Estimates, from a fitted model

Columns: ML-estimated C_33 [gigapascals]; ML-estimated melting point [K]; ML-estimated thermal conductivity [W/(cm K)]
C₃N, 53 1100 0.364
TlAl₀.₂In₀.₈Se₂, 81 1000 0.00422
Ge₂Mo₅Zn, 368 1900 0.151
Ti₀.₉₇Si₁.₀₃ (P4/mmm), 284 2100 0.300
Br₃KNi, 41.7 910 0.0101
Al0.9In0.1N, 352 2400 0.189
Li0.94Na0.06IO3, 59 720 0.0097
AgC6, 125 1300 0.66
B₂CCo₂Y, 284 1900 0.253
La0.1Sc0.9, 96 1600 0.095
Bi0.2Sb0.8, 44.7 750 0.080
YGa3, 132 1300 0.418
CaIrMnO₆, 110 1400 0.060
AgNi₀.₂Co₀.₈O₂.₀₅₈, 362 1400 0.055
Zr₀.₉C₀.₁, 171 1800 0.081
SrSnGe3O9, 191 1700 0.0259
Ge2CCo2Pr, 239 1500 0.137
Hf₀.₀₄₁₄Mg₀.₀₄₄Zr₀.₀₀₂₆Al₀.₉₁₂N, 336 2400 0.140
MgZrO₃ (magnesium zirconate), 279 2300 0.073
CePtZn, 121 1500 0.121
RuN, 587 1800 0.495
AlCoLa, 102 1200 0.059
Sm₂Co₁₂As₆.₆₅Cd₀.₃₅, 244 1500 0.0186
La0.3Nd0.7, 56 1200 0.094